Properties predicted by machine learning for real and hypothetical materials.

With ML-DD-RSH-CAM, we obtain for antisite oxygen on the zirconium sublattice in monoclinic Zr2O3(TeO3) (P2_1) (remark: further charges may be stable) an ε(0/−) − Ev of 2.28 eV.
Calculations on a gallium dopant on a silicon site in monoclinic Mg2Si2AsP3 (C2) with ML-r2SCAN with HSE06 band edges (remark: further charges may be stable) yield an ε(0/−) − Ev of 0.17 eV.